Estimated by a model fitted to DFT

m-HfO2, nearest-neighbor pair of substitutional Te on the O sublattice and La on the Hf site by estimated HSE06 => binding energy of the -3 complex 0.45 eV